compound, space group, system, functional, remark, result
amorphous Al12S88, -, -, ML-r2SCAN+D3, a learned potential made the glass, estimated gap without tail states 2.12 eV
"In0.6875Ga0.3125As/GaSb heterojunction, strained to InAs (001)", -, -, ML-HSE06 + spin-orbit coupling, this method failed a lab check, electron barrier from the first layer into the second 0.90 eV
TiSe2–1L h-BN interface, -, -, ML-r2SCAN+rVV10, -, unrelaxed work of separation 0.26 J/m²
Mg4CrN4Se, "I-4, tetragonal", -, ML-G0W0 with spin-orbit coupling, -, estimated band gap 2.61 eV
Fe(110)/Ti-terminated Ti2SnC(0001) (211 MAX type) interface, -, -, ML-r2SCAN+rVV10, this method failed a lab check, work of separation 4.76 J/m²
double-layer TaPtTe5, -, -, ML-r2SCAN+rVV10, this method failed a lab check, work of separation 0.348 J/m²
K2Mg5Ag8Sn6Bi2P, P-1, -, ML-DFT (r2SCAN), -, estimated band gap 0.00 eV
gallium(III) telluride (Ga2Te3), "P2_1/m, monoclinic", "neutral Te vacancy (VTe), Te-rich", ML-r2SCAN+D4, -, formation energy 1.31 eV